Task: estimate the ML-r²SCAN+U+rVV10 result for Ca3Mn5Al10Cd2O30 [P21].
Answer: shear elastic modulus 106 GPa

Task: estimate the ML-r²SCAN result for Sn3Zn3Ca3RbN9 [Pnma, #62].
Answer: ΔH_f -0.35 eV per atom

Task: estimate the ML-r²SCAN+rVV10 with HSE06 band edges result for Sn replacing As in InAsC4 [I-4, #82] (remark: further charges may be stable).
Answer: transition level ε(0/-1) measured from the VBM 0.52 eV

Q: What does ML-r²SCAN give for the (10-12) surface of BaIrSb [P63/mmc]?
A: The work function is 3.21 eV.

Task: estimate the ML model of a dielectric-dependent hybrid with spin–orbit coupling result for the junction between LaxY1−xInO3 (x = 0.5) and LaGaxIn1−xO3 (x = 0.5), strained to KTaO3 (001) (remark: this method failed a lab check).
Answer: CBM of LaGa0.5In0.5O3 relative to La0.5Y0.5InO3 0.33 eV

Task: estimate the ML model of the bands' velocities (r²SCAN, with PBEsol's spin-orbit correction) result for Ni16Mg6Ge7 [Fm-3m, #225].
Answer: intraband plasma energy at the r2SCAN level 2.71 eV

Q: What does ML-r²SCAN give for the crystalline TaAlN2/amorphous HfO2 interface (remark: a learned potential made the glass)?
A: The W_sep (unrelaxed) is 2.59 J/m^2.

Task: estimate the ML-r²SCAN result for alpha-Ta3P(110) surface.
Answer: work function 3.58 eV

Q: What does ML-r²SCAN give for AlNb6C4 [P21, #4]?
A: The bulk resistivity at room temperature is 66 uOhm cm.

Task: estimate the ML-r²SCAN result for Ti4RhSe8 [R-3m, #166].
Answer: estimated band-gap energy 0.00 eV

Task: estimate the ML-HSE06 with spin–orbit coupling result for the junction between InP and In0.5Al0.25Ga0.25As0.875Sb0.125, strained to ZnTe (001) (remark: this method failed a lab check).
Answer: VBM of InP relative to In0.5Al0.25Ga0.25As0.875Sb0.125 -0.37 eV

Q: What does ML-HSE06 give for Al3Ga2P3N10 [P-1]?
A: The estimated band-gap energy is 4.39 eV.